Estimates from a network trained on simulations (not calculations).

When Gd3Na3Se4O2 (space group R-3m) is calculated with ML-r2SCAN, the mean sound speed is 2.65 km/s.
We ran ML-r2SCAN on TaCa3NaO6 (space group R-3c) and found that its mean sound speed is 3.88 km/s.
When La2Mg8Al (space group P4/mmm) is calculated with ML-r2SCAN, the mean sound speed is 3.22 km/s.
When Sr3Sc4Ga4Cu3Rh (space group P-3) is calculated with ML-r2SCAN, the mean sound speed is 2.55 km/s.